Estimated by a model fitted to DFT

formula, theory, remark, work of separation [J/m²]
NaYS2(10-14) [R-3m] covered by LiC(011) [Immm], ML-r²SCAN+rVV10, -, 0.6
CaSe(100) [Fm-3m] covered by NbTe4(100) [P4/mcc], ML-r²SCAN+rVV10, this method failed a lab check: work of separation, 0.3
NaN3(11-20) [R-3m] covered by Cu3Ge(001) [Pmmn], ML-r²SCAN+rVV10, this method failed a lab check: work of separation, 0.5
K3Sb(10-11) [P6_3/mmc] covered by BaMg2Bi2(10-11) [P-3m1], ML-r²SCAN+rVV10, -, 0.5